Calculated results with some random noise added

approximate r²SCAN run on wurtzite GaN [P6_3mc, no. 186], migration of the Hf interstitial, q=+2 (remark: In r2SCAN a form with the displaced host atom further from the guest, or the host further rearranged, lies up to 0.1 eV below the lowest compact form) finished: migration barrier in the (0 0 1) plane = 1.94 eV
approximate r²SCAN run on 3C-SiC [F-43m, no. 216], vacancy-mediated S diffusion on the Si sublattice, q=+1, unpaired electrons: 1 finished: energy barrier for three-dimensional migration = 5.71 eV
approximate r²SCAN run on ordered ferroelectric HfZrO4 [Pc, no. 7], migration of the Pt interstitial, q=0 finished: migration energy along [1 0 0] = 0.75 eV